# Machine-learning estimates for possibly hypothetical materials

Q: What does an ML model of a learned potential give for glassy Se$_{48}$Si$_{29}$Te$_{23}$?
A: The ρ is 3.53 g/cm³.

Task: estimate the ML model of a learned potential result for amorphous Si70Al21Sr9 oxide.
Answer: ρ 2.49 g/cm³

Q: What does an ML model of a learned potential give for amorphous Y43Se33Al14Ti10 oxide?
A: The ρ is 4.39 g/cm³.

Q: What does an ML model of a learned potential give for glassy Mg$_{0.75}$Si$_{0.25}$O$_{0.8}$N$_{0.3}$?
A: The ρ is 2.87 g/cm³.

Q: What does an ML model of a learned potential give for amorphous Ge42Sr36Y22 oxynitride with 35% N?
A: The ρ is 4.45 g/cm³.

Task: estimate the ML model of a learned potential result for amorphous Si46La42Al12 oxide.
Answer: ρ 4.26 g/cm³

Task: estimate the ML model of a learned potential result for amorphous Mg58As36La6 oxynitride with 8% N.
Answer: ρ 3.76 g/cm³

Task: estimate the ML model of a learned potential result for glassy Se$_{52}$Sb$_{19}$Te$_{19}$Si$_{10}$.
Answer: ρ 4.68 g/cm³

Q: What does an ML model of a learned potential give for glassy La$_{2}$O$_{3}$–SiO$_{2}$–Sc$_{2}$O$_{3}$ (41.2 mol% La$_{2}$O$_{3}$, 47.3 mol% SiO$_{2}$, 11.5 mol% Sc$_{2}$O$_{3}$)?
A: The ρ is 4.96 g/cm³.

Task: estimate the ML model of a learned potential result for glassy Te$_{74}$As$_{18}$Ge$_{8}$.
Answer: ρ 5.48 g/cm³

Task: estimate the ML model of a learned potential result for glassy Si$_{32}$Se$_{31}$Ga$_{27}$S$_{10}$.
Answer: ρ 3.86 g/cm³

Q: What does an ML model of a learned potential give for glassy As$_{39}$Te$_{32}$Ge$_{22}$Se$_{7}$?
A: The ρ is 4.95 g/cm³.

Q: What does an ML model of a learned potential give for glassy SiO$_{2}$–Ta$_{2}$O$_{5}$–Al$_{2}$O$_{3}$ (73.4 mol% SiO$_{2}$, 19.6 mol% Ta$_{2}$O$_{5}$, 7 mol% Al$_{2}$O$_{3}$)?
A: The ρ is 3.70 g/cm³.

Task: estimate the ML model of a learned potential result for amorphous Ge10Sb9S71Se10.
Answer: ρ 2.83 g/cm³

Q: What does an ML model of a learned potential give for glassy Se$_{53}$Sb$_{47}$?
A: The ρ is 5.35 g/cm³.

Q: What does an ML model of a learned potential give for glassy Se$_{41}$Te$_{36}$Ge$_{14}$As$_{9}$?
A: The ρ is 4.70 g/cm³.

Task: estimate the ML model of a learned potential result for amorphous Si49La27Y24 oxide.
Answer: ρ 4.27 g/cm³

Q: What does an ML model of a learned potential give for glassy SiO$_{2}$–La$_{2}$O$_{3}$–Y$_{2}$O$_{3}$–TiO$_{2}$ (74.6 mol% SiO$_{2}$, 12.4 mol% La$_{2}$O$_{3}$, 5.9 mol% Y$_{2}$O$_{3}$, 7.1 mol% TiO$_{2}$)?
A: The ρ is 3.51 g/cm³.

Q: What does an ML model of a learned potential give for amorphous Si86Ta8Ti6 oxide?
A: The ρ is 2.60 g/cm³.

Task: estimate the ML model of a learned potential result for glassy Ta$_{0.49}$Si$_{0.43}$Ti$_{0.08}$O$_{1.92}$N$_{0.21}$.
Answer: ρ 4.79 g/cm³

Task: estimate the ML model of a learned potential result for amorphous Al64La36 oxide.
Answer: ρ 4.37 g/cm³

Task: estimate the ML model of a learned potential result for glassy Te$_{42}$As$_{21}$Se$_{21}$Ga$_{9}$Ge$_{7}$.
Answer: ρ 5.02 g/cm³

Q: What does an ML model of a learned potential give for amorphous Sb14Ge21S54Te11?
A: The ρ is 3.52 g/cm³.

Q: What does an ML model of a learned potential give for amorphous Mg53Sb36La11 oxynitride with 10% N?
A: The ρ is 4.46 g/cm³.

Q: What does an ML model of a learned potential give for amorphous Al75Si25 oxynitride with 37% N?
A: The ρ is 2.93 g/cm³.

Q: What does an ML model of a learned potential give for glassy S$_{42}$As$_{38}$Si$_{13}$Ge$_{7}$?
A: The ρ is 2.95 g/cm³.

Task: estimate the ML model of a learned potential result for glassy SrO–SiO$_{2}$ (61 mol% SrO, 39 mol% SiO$_{2}$).
Answer: ρ 3.84 g/cm³

Q: What does an ML model of a learned potential give for glassy Te$_{62}$Ga$_{38}$?
A: The ρ is 5.11 g/cm³.

Q: What does an ML model of a learned potential give for glassy As$_{39}$Se$_{38}$Te$_{14}$Ga$_{9}$?
A: The ρ is 4.66 g/cm³.

Task: estimate the ML model of a learned potential result for amorphous Sc49Sr40Y11 oxide.
Answer: ρ 4.14 g/cm³

Task: estimate the ML model of a learned potential result for glassy Se$_{45}$Ge$_{24}$Sb$_{23}$Si$_{8}$.
Answer: ρ 4.67 g/cm³

Task: estimate the ML model of a learned potential result for glassy Y$_{0.59}$Mg$_{0.41}$O$_{0.94}$N$_{0.24}$.
Answer: ρ 4.31 g/cm³